Estimated by a model fitted to DFT

compound & method & remark & separation work [J/m2] \\
\hline
trigonal ZrTe$_{2}$(0001) on rock-salt HoN(100) & ML-r2SCAN+rVV10 & this method failed a lab check: work of separation & 0.47 \\
C15 LuIr$_{2}$(110) on orthorhombic Ru$_{2}$Si(010) & ML-r2SCAN+rVV10 & - & 4.57 \\